Values estimated by a neural network for possibly hypothetical materials (not first-principles results)

ML-r2SCAN gives a-SiO2/a-HfO2 (oxide layer: 75% Al + 25% Tl) (remark: a learned potential made the glass; this method failed a lab check; the HfO2 is largely crystalline) a threshold shift of -0.313 V. ML-r2SCAN with HSE06 band edges gives Cl incorporated on the O sublattice (Cl_O) in Al2 Ba1 O14 P4 [P-1] (remark: further charges may be stable) a transition level above valence band (0/-1) of 4.72 eV.